* monoclinic Fe3Hf2Re3 (Pm), (11-1) slab: ML-RPBE ΔE_O (RPBE) -2.02 eV